A fitted model's guesses for known or invented materials (not first-principles results).

At the ML-r2SCAN+rVV10 level, melt-quenched amorphous Ge–Sb–Te–S (21 at.% Ge, 28 at.% Sb, 25 at.% Te and 26 at.% S) (remark: a learned potential made the glass) shows a mass per unit volume of 4.96 g/cm³.
According to ML-r2SCAN, a-Ni–Zr–Mo (54 at.% Ni, 25 at.% Zr and 21 at.% Mo) (remark: a learned potential made the glass) has a mass per unit volume of 8.55 g/cm³.